P6322 Ni3N(0001) on P63/mmc GaSe(0001) | ML-r²SCAN+rVV10 with HSE06 band edges (remark: this method failed a lab check) | n-type Schottky barrier: 0.64 eV